Machine-learning estimates for real and hypothetical materials (not calculations)

1. ZnS0.375Te0.625–MgS0.25Se0.6875Te0.0625 heterointerface, coherently strained to (001)-oriented CdS: ML-HSE06+SOC estimated energy gap of the second layer 3.3 eV
2. Zn0.6875Mg0.3125S0.1875Se0.8125/Al0.375Ga0.625As0.75P0.25 on InP(001): ML-HSE06+SOC estimated energy gap of the second layer 1.4 eV
3. GaAs0.375Sb0.625–Cd0.3125Mg0.6875S0.875Te0.125 heterointerface, coherently strained to (110)-oriented GaSb: ML-HSE06+SOC estimated energy gap of the second layer 2.1 eV
4. In0.875Ga0.125As/Sn on Ge(001): ML-HSE06+SOC estimated energy gap of the second layer 0.39 eV
5. GaAs0.5625P0.4375–Hg0.1875Zn0.8125Se heterointerface, coherently strained to (001)-oriented AlAs0.375P0.625: ML-HSE06+SOC estimated energy gap of the second layer 1.7 eV
6. GaAs0.625P0.375–Si0.03125Ge0.96875 heterointerface, coherently strained to (001)-oriented Si0.75Ge0.25: ML-HSE06+SOC estimated energy gap of the second layer 0.61 eV
7. Al0.875Ga0.125As/In0.25Al0.6875Ga0.0625As on InP(001): ML-HSE06+SOC estimated energy gap of the second layer 1.7 eV
8. In0.125Al0.6875Ga0.1875P–GaAs0.5625P0.4375 heterointerface, coherently strained to (001)-oriented GaAs0.5625P0.4375: ML-HSE06+SOC estimated energy gap of the second layer 1.9 eV
9. In0.3125Ga0.6875As/Al0.5Ga0.5As0.25Sb0.75 on InP(001): ML-HSE06+SOC estimated energy gap of the second layer 1.2 eV
10. Si/Si0.125Ge0.84375Sn0.03125 on Ge(110): ML-HSE06+SOC estimated energy gap of the second layer 0.7 eV
11. In0.125Ga0.875As0.625Sb0.375–MgS0.625Se0.0625Te0.3125 heterointerface, coherently strained to (001)-oriented InP: ML-HSE06+SOC estimated energy gap of the second layer 2.8 eV
12. CdS–AlAs0.25Sb0.75 heterointerface, coherently strained to (001)-oriented ZnS0.3125Te0.6875: ML-HSE06+SOC estimated energy gap of the second layer 1.3 eV
13. Cd0.875Mg0.125Te–CdTe heterointerface, coherently strained to (001)-oriented Cd0.0625Mg0.9375Te: ML-HSE06+SOC estimated energy gap of the second layer 1.3 eV
14. In0.4375Ga0.5625As0.5625P0.4375–In0.5625Ga0.4375As0.8125P0.1875 heterointerface, coherently strained to (001)-oriented InP: ML-HSE06+SOC estimated energy gap of the second layer 0.8 eV
15. In0.625Al0.375As0.5625Sb0.4375–In0.6875Al0.0625Ga0.25As heterointerface, coherently strained to (001)-oriented In0.4375Ga0.5625As: ML-HSE06+SOC estimated energy gap of the second layer 0.61 eV
16. In0.1875Al0.125Ga0.6875As0.625P0.375/Zn0.125Cd0.4375Mg0.4375S on AlAs0.6875P0.3125(001): ML-HSE06+SOC estimated energy gap of the second layer 3.1 eV